Throughout this document, values are a machine-learned model's estimates of what the named functional would produce, not calculations or measurements. Some random noise has been added.

Evaluating the relaxed work of separation (cost per unit area of detaching the film, with the impurity on the more favourable face) for In(101) deposited over 10.5 chlorine atoms per square nanometre on N-ended tungsten carbide-structured TaN(0001) (remark: not checked against measurements) with ML-predicted r²SCAN gives 0.0 J m⁻².
Applied to Al-ended LiAlO₂(101) covered first with 4.8e14 atoms/cm² of hydrogen and then with Co(0001) (remark: not checked against measurements), ML-predicted r²SCAN gives the relaxed separation work (lower of the values for leaving the impurity on the film or on the substrate) as 1.34 J m⁻².
Note that the ML-predicted r²SCAN relaxed work of separation (cost per unit area of detaching the film, with the impurity on the more favourable face) for the Sn(100)/ReB₂(11-20) interface after the addition of 8.9 atoms of nitrogen per square nanometre (remark: not checked against measurements) is 1.1 J m⁻².
Question: For the Rh(111)/Ni₂B(101) junction incorporating sulfur at a coverage of 0.55 ML (remark: not checked against measurements), what is the relaxed interfacial work of separation in ML-predicted r²SCAN? Answer: 1.3 J m⁻².
Turning to the Co(0001)/CaF₂(111) boundary decorated with an amount of chlorine equivalent to 1/3 ML (remark: not checked against measurements), the ML-predicted r²SCAN relaxed interfacial work of separation amounts to 0.0 J m⁻².
Going by ML-predicted r²SCAN, the relaxed work of adhesion for the TiN(001)/Mo₂C(111) junction incorporating 1.2e15 atoms/cm² of hydrogen (remark: not checked against measurements) should be about 1.1 J m⁻².
With the ML-predicted r²SCAN functional, the interfacial work of separation for a film of Cu(111) on TaN-ended ε-TaN-structured TaN(11-21) with 1/3 ML of fluorine at the interface (remark: not checked against measurements) works out to about 0.13 J m⁻².
The value we adopt for the ML-predicted r2SCAN+rVV10 interfacial work of separation of the Ru(0001)-on-C54-structured TiSi₂(010) interface carrying 8.6 carbon atoms per square nanometre (remark: this method has passed no lab check, and failed one on pairs that react) is 4.3 J m⁻².
Method: ML-predicted r²SCAN; property: work of separation (relaxed separated slabs minus the joined interface, per unit area, with the impurity on its preferred side); structure: the Ru(0001)/Ni₂B(101) boundary decorated with 11.0 atoms/nm² of chlorine (remark: not checked against measurements); value: 0.6 J m⁻².
In ML-predicted r²SCAN, the work of adhesion (energy per area to part the interface into relaxed surfaces, leaving the impurity where the energy is lower) associated with the Ag(111)/Si-ended V₃Si(111) stack with 0.88 ML of carbon between the layers (remark: not checked against measurements) is about 0.8 J m⁻².
[ML-predicted r2SCAN+rVV10] The film-substrate work of separation (including relaxation, with the impurity remaining on the surface where it is more stable) for In(101) bonded to LaGaO₃(120) with a sheet density of 9.5e14 oxygen atoms per cm² in between (remark: this method failed a lab check: a work of adhesion's change between two substrates) is 1.4 J m⁻².
Turning to the Fe(110)/Ni₂Si(210) interface with 3.2e14 atoms/cm² of zirconium (remark: this method has passed no lab check, and failed one on pairs that react), the ML-predicted r2SCAN+rVV10 interfacial work of separation (both surfaces relaxed, impurity retained by the one that binds it more strongly) amounts to 3.5 J m⁻².
The ML-predicted r²SCAN prediction for the relaxed work of adhesion of an overlayer of Au(111) on MoC(10-10) with oxygen impurities at 1.2e15 cm⁻² at the buried interface (remark: not checked against measurements) is 0.02 J m⁻².
Within ML-predicted r2SCAN+rVV10, the impurity-modified work of separation for Al-ended Ti₂AlN(0001) covered first with an amount of fluorine equivalent to 1.14 ML and then with Pb(001) (remark: this method has passed no lab check, and failed one on pairs that react) comes to 0.76 J m⁻².
If you need the relaxed work of separation (impurity left on the energetically preferred surface) for NiAl(110)/TaB(111) with 12.3 atoms of phosphorus per square nanometre between film and substrate (remark: this method has passed no lab check, and failed one on pairs that react), ML-predicted r2SCAN+rVV10 gives about 1.62 J m⁻².
For the Al₃Sc(111)/MgF₂(110) stack with fluorine impurities at 2.5e14 cm⁻² between the layers (remark: this method failed a lab check: a work of adhesion's change between two substrates), ML-predicted r2SCAN+rVV10 gives the relaxed interfacial work of separation as 0.4 J m⁻².
